1. B6Ca2Nd4O20Sr3 (Pbcn): ML-r²SCAN (remark: 4f moments left out) magnetization M 0.000 μ_B/atom